ML-r2SCAN gives a neutral K vacancy in KCuF3 (space group P-1) (K-rich) a defect formation energy of 5.0 eV.